# Learned estimates of DFT results (not simulated directly)

BaSrFeWO6 in Cm by ML-r2SCAN+U => shear modulus 59 GPa
ClH4C2HO4 in P21/c by ML-r2SCAN+rVV10 => hole mass 6.1 m_e
SrNb8Sn3S8O16 in P-1 by ML-r²SCAN => hole mass 1.89 m_e
CaHfN2 in P1, interstitial Hf by ML-HSE06 (remark: further charges may be stable) => transition level above valence band (+1/0) 1.86 eV
Pd-Au-In compound Pd2Au3In in Fddd by ML-r²SCAN => plasma frequency 6.15 eV
BeZn2Si3As6 in C2, (30-2)-oriented surface by ML-r²SCAN => ionization potential 5.32 eV
Y8As3PSe3 in R-3m, (10-14)-oriented surface by ML-r2SCAN+rVV10 => work function 2.99 eV
Lu2HfCO2 in P63/mmc, (10-10)-oriented surface by ML-r²SCAN => surface energy 1.50 J/m2
Rb2SbP2 in Fmmm by ML-r2SCAN+rVV10 => electron effective mass 0.81 m_e
Ca-In-Ga compound Ca3In2Ga2 in C2/m by ML-r²SCAN => bulk modulus 40.5 GPa
B2S3 in Cmcm, (010) surface by ML-r2SCAN+rVV10 => ionization potential 6.06 eV
SmMoO3 (samarium molybdenum oxide) in Pna21 by ML-r2SCAN+U => hole mass 5.7 m_e
NiSeSO7 in P21/c by ML-r2SCAN+U => electron effective mass 3.6 m_e
CdIn2SnN4 (cadmium indium tin nitride) in Pmn21 by ML-HSE06 => estimated band gap 0.77 eV
Ca2YPt3 in Cmmm by ML-r²SCAN => resistivity at 300 K 7.7 μΩ cm
tetragonal YSi2(001) deposited on monoclinic HfZrO4(001) [ferroelectric hafnia (100)] by ML-r2SCAN+rVV10 (remark: this method failed a lab check) => work of separation 1.23 J/m²